Machine-learning estimates, not calculations

We ran surrogate HSE06 on substitutional Ge on the Si sublattice next to interstitial Li in sinoite (Si2N2O) (remark: shallow levels aren't counted) and found that its -1/-3 ionization level above the VBM is 6.61 eV.
We ran ML-estimated HSE06 on a complex of Ti in place of one W atom and a Ti_W substitution in 2H-WS2 (P63/mmc) (remark: shallow levels aren't counted) and found that its transition level above valence band (-1/-2) is 0.56 eV.
We ran surrogate HSE06 on the Sc_Si-Cl_i pair in 4H-SiC and found that its binding energy when E_F lies at mid-gap is 1.11 eV.
We ran ML-HSE06 on a single In atom replacing La and interstitial Na side by side in rhombohedral LaAlO3 (R-3c) and found that its binding energy of the +1 complex is 0.29 eV.
We ran ML-estimated HSE06 on a nearest-neighbor pair of a V_Ge vacancy and calcium in place of one germanium atom in argutite (GeO2) and found that its equilibrium binding energy at mid-gap is 1.17 eV.
When a vanadium interstitial defect next to silver at a substitutional site in c-silicon is calculated with ML-HSE06, the pairing energy for Fermi level in the middle of the gap (isolated defects minus complex) is 1.63 eV.
When the first-neighbour pair formed by a vacant O site and a single Cd atom replacing Hf in polar orthorhombic HfO2 is calculated with ML-HSE06 (remark: shallow levels aren't counted), the ε(0/-2) referenced to the valence band edge is 4.17 eV.
We ran surrogate HSE06 on one C atom in an interstitial position directly beside the Si_Ga substitutional defect in wurtzite GaN and found that its binding energy (attraction positive) for Si_Ga(+1) + C_i(-1) → Si_Ga–C_i(0) is 1.05 eV.